Machine-learning estimates, not calculations

compound; symmetry; system; theory; remark; result
CdTe; -; Co(i), q = 0, zinc-blende; estimated r2SCAN; -; migration barrier 0.38 eV
cubic BAs; F-43m; chlorine in place of one arsenic atom next to nitrogen replacing an arsenic atom; ML-HSE06; -; stabilization energy of the pair in Cl_As(0) + N_As(-1) → Cl_As–N_As(-1) 0.78 eV
α-Al2O3; -; nearest-neighbour configuration of H at an interstitial site and substitutional Re on the Al site; ML-HSE06; -; energy gain upon Re_Al(+1) + H_i(+1) → Re_Al–H_i(+2) -0.25 eV
silicon; -; substitutional Ge on the Si sublattice beside Ag replacing a Si atom; ML-HSE06; shallow levels aren't counted; thermodynamic +1/0 level above the valence band 0.19 eV
zinc-blende GaAs; F-43m; substitutional Zn on the Ga sublattice beside Br at an As site; ML-predicted HSE06; shallow levels aren't counted; +1/-1 thermodynamic level (from VBM) 1.33 eV
HfZrO4; Pc; As migration by the interstitial mechanism, ordered ferroelectric, charge +1; ML-r2SCAN; -; hopping barrier for long-range diffusion 1.27 eV
In2O3; Ia-3; interstitial N atom in the +5 charge state, bixbyite; ML-predicted HSE06; -; diffusion barrier 1.63 eV
low quartz (SiO2); -; nearest-neighbour pair of the K-on-Si substitution and B occupying one Si site; estimated HSE06; -; fixed-charge binding energy for B_Si(0) + K_Si(0) → B_Si–K_Si(0) 2.71 eV
wurtzite GaN; -; Be_i-Cr_i pair; ML-predicted HSE06; -; binding energy (positive if they attract) (between neutral defects) 1.03 eV
HfO2; Pca21; one Sc atom in place of a host Hf atom as a nearest neighbour of the Mn-on-Hf substitution; ML-HSE06; -; neutral-state association energy 0.79 eV
SnO2; -; Cd interstitial in the +2 charge state, rutile; estimated r2SCAN; -; energy barrier for diffusion (excluding formation) 0.16 eV
β-Si3N4; -; substitutional P on the N sublattice beside substitutional Mg on the Si sublattice; ML-estimated HSE06; -; energy released by the reaction Mg_Si(-1) + P_N(0) → Mg_Si–P_N(-1) 1.26 eV
ZnSe; F-43m; interstitial palladium diffusion, zinc-blende, charge 0; ML-predicted r2SCAN; -; migration barrier 0.43 eV
zinc-blende ZnTe; -; As on Te's site next to Zr on Zn's site; ML-estimated HSE06; -; neutral binding energy 1.78 eV
InGaZnO4; P2/m; Mg in place of one In atom next to substitutional Y on the In sublattice, an ordered alloy; ML-predicted HSE06; -; binding energy (positive if they attract) (Fermi level at the valence band's top) 0.17 eV
tetragonal SrTiO3; -; W_Ti substitutional defect and the Sr monovacancy side by side; estimated HSE06; -; binding energy (positive if they attract) (W_Ti(+1) + v_Sr(-2) → W_Ti–v_Sr(-1)) 0.05 eV
2H-MoS2; P63/mmc; nearest-neighbor pair of Ti on the Mo site and As at a Mo site; ML-HSE06; -; E_B (neutral) 0.48 eV
hexagonal GeO2; -; substitutional Be on the Ge sublattice next to Zr at a Ge site; estimated HSE06; -; binding energy with pair and constituents neutral 0.8 eV
4H-SiC; -; F_Si-Zn_C complex; ML-HSE06; -; complex binding energy with E_F at mid-gap 3.88 eV
zinc-blende InP; -; N substituting for P as a nearest neighbour of the P vacancy; ML-estimated HSE06; shallow levels aren't counted; thermodynamic charge transition level (+1/-1) from the valence band 1.07 eV
C; -; interstitially diffusing Be with charge +2, diamond-cubic; ML-predicted HSE06; -; activation energy for migration 0.9 eV
BN; F-43m; Ca_B-Mg_B pair; ML-predicted HSE06; -; neutral-state association energy 1.4 eV
CaF2; Fm-3m; Ge migration by the interstitial mechanism, fluorite-type, charge +2; ML-predicted r2SCAN; -; kinetic barrier to long-range diffusion 1.74 eV
zircon-type HfSiO4; -; Cl atom occupying an O site paired with a H interstitial; ML-predicted HSE06; shallow levels aren't counted; position of the +2/0 level above the VBM 4.25 eV